Surrogate-model predictions

{"compound": "beta-Ga2O3", "space_group": "C2/m", "system": "C_Ga-Zn_Ga complex", "method": "ML-predicted HSE06", "energy released by the reaction C_Ga(+1) + Zn_Ga(-1) → C_Ga–Zn_Ga(0) [eV]": 0.74}
{"compound": "baddeleyite-type HfO2", "system": "C on Hf's site next to Si on Hf's site", "method": "ML-predicted HSE06", "binding energy (attraction positive) for C_Hf(+1) + Si_Hf(+1) → C_Hf–Si_Hf(+2) [eV]": 1.21}
{"compound": "La2O3", "system": "Ta(La) diffusing via V(La) in charge state -2, hexagonal", "method": "surrogate r2SCAN", "hopping barrier for long-range diffusion [eV]": 2.08}
{"compound": "SnO2", "system": "Mn interstitial with charge +1, rutile", "method": "surrogate r2SCAN", "migration enthalpy [eV]": 0.45}
{"compound": "wurtzite GaN", "space_group": "P63mc", "system": "complex of Cu at a Ga site and P substituting for Ga", "method": "ML-estimated HSE06", "complex binding energy with E_F at mid-gap [eV]": 1.84}
{"compound": "alpha-Ge", "system": "Bi on Ge's site next to a vacancy of Ge", "method": "ML-estimated HSE06", "remark": "shallow levels aren't counted", "ε(0/-1) referenced to the valence band edge [eV]": 0.18}
{"compound": "3C-SiC", "system": "complex of Mo in place of one C atom and a N atom occupying a C site", "method": "estimated HSE06", "remark": "shallow levels aren't counted", "ε(+3/+2) above the valence band maximum [eV]": 1}
{"compound": "2H-WSe2", "system": "interstitial Li beside Na in place of one W atom", "method": "surrogate HSE06", "pair binding energy at total charge 0 [eV]": 0.82}
{"compound": "cubic BAs", "system": "1NN complex of a single B vacancy with Cl occupying one As site", "method": "ML-predicted HSE06", "energy gain upon Cl_As(+1) + v_B(0) → Cl_As–v_B(+1) [eV]": 2.63}
{"compound": "bixbyite In₂O₃", "system": "complex of a Sn-for-In substitution and interstitial vanadium", "method": "ML-estimated HSE06", "association energy (neutral defects, > 0 is attractive) [eV]": -0.28}
{"compound": "Al2O3", "system": "Sr_Al–V_Al pair, q = -4, θ-phase", "method": "ML-r2SCAN", "migration energy [eV]": 2.98}
{"compound": "baddeleyite (ZrO2)", "system": "N on the O sublattice in the first coordination shell of one O atom in an interstitial position", "method": "ML-estimated HSE06", "remark": "shallow levels aren't counted", "transition level below conduction band (+5/+3) [eV]": 4.39}
{"compound": "rutile titanium dioxide", "space_group": "P42/mnm, #136", "system": "vanadium at an interstitial site adjacent to an Al-for-Ti substitution", "method": "surrogate HSE06", "remark": "shallow levels aren't counted", "transition level above valence band (+2/+1) [eV]": 2.05}
{"compound": "wurtzite BeO", "system": "Te occupying one O site paired with the O interstitial at nearest-neighbour distance", "method": "surrogate HSE06", "remark": "shallow levels aren't counted", "transition level for -2/-4 relative to the VBM [eV]": 9.26}
{"compound": "orthorhombic Si2N2O", "system": "Cd on interstitial sites in the +2 charge state", "method": "surrogate HSE06", "rate-limiting migration barrier [eV]": 0.73}
{"compound": "fluorite CeO2", "system": "1NN complex of a single H interstitial with a single Si atom replacing Ce", "method": "ML-HSE06", "remark": "shallow levels aren't counted", "transition level above valence band (+2/+1) [eV]": 0.59}